Q: What does ML-DFT-r2SCAN give for a neutral Te vacancy in CsAgTeAu [P-1] (Te-rich)?
A: The formation energy E_f is 1.89 eV.

Q: What does an ML model of a learned potential give for amorphous Mg55Si30Ta15 oxide?
A: The ρ is 3.88 g/cm^3.

Q: What does ML-DFT-r2SCAN give for the (10-1) surface of Sm11AgNb3IO28 [P2]?
A: The surface energy σ is 1.04 J/m².

Task: estimate the ML-DFT-r2SCAN result for amorphous As95Sr5 oxide (remark: a learned potential made the glass).
Answer: estimated bandgap energy with band tails included 3.10 eV